Machine-learning estimates, not calculations

[estimated HSE] cubic O₃Sc₂ in No. 206, indium substitutional on scandium neighboring an interstitial chromium atom: complex binding energy for neutral defects (positive = bound) = 0.29 eV
[surrogate HSE] monoclinic ZrO2 in P21/c, F on O's site next to interstitial Fe: complex binding energy for F_O• + Feᵢ′ ⇌ (F_O–Feᵢ)× (positive = bound) = 0.42 eV
[surrogate HSE] α-quartz SiO2 in P3221, interstitial K next to interstitial Li: complex binding energy for Fermi level in the middle of the gap (positive = bound) = -1.02 eV
[ML-predicted HSE] AlAs, gallium substitutional on aluminum neighboring an interstitial oxygen atom: complex binding energy for neutral defects (positive = bound) = 0.02 eV